Estimates, from a fitted model

Columns: ML-estimated atomic volume [Å³]; ML-estimated heat of formation [eV/atom]
Mn₆Sn₃H₄I₆O₈ 20 -1.3
InCuHfSe₃ 23 -0.9
SrVSe0.9S0.1O5F 14.0 -2.4
Cs₃ErSi₃H₂O₁₀ 16.0 -2.7
Sr₁₃Dy₈Ni₄Ge₄O₃₇ 13.6 -3.0
GdNaFeWO₆ 12.0 -2.5
KBiI₄O₁₂ 16.2 -0.65
DySBr 29 -2.3
WAg 16.4 0.34
Tl₂VH₄O₅ 13.2 -1.3
CsRbSi2O5 17.7 -2.9
CaRe₂H₂O₉ 13.5 -1.8
PdAu2 16.1 -0.09
Y₃InO 22 -1.6
BaCoCl₄ 26 -2.0
K₂CNSClO₄ 17.9 -1.4
Rb0.4K0.6InBP2HO9 12.2 -2.4
Si₄MoNi₃ 12.3 -0.47
BaY₂Co₂P₄O₁₇ 12.6 -2.8
CsY₂Ag₃Te₅ 31 -1.0
Sr2P2H10CI2O11 12.9 -1.7
CuH2Co2Br3O2 17.1 -0.9
Ca₄Mg₄P₆O₇ 15.4 -2.2
V₂Cu₂Te₂O₁₃ 12.0 -1.5
TbSBrO₄ 17.1 -2.4
Sr₅Fe₂Ta₄ 30 0.13
CsAlSe3 32 -1.1
AgSc3S5 21 -1.8
FeC₂O₄ 10.9 -1.4
BaAlNO₅ 13.6 -2.2
B₂Ba₄WO₁₀ 15.3 -3.0
LuGaCo₄ 13.8 -0.33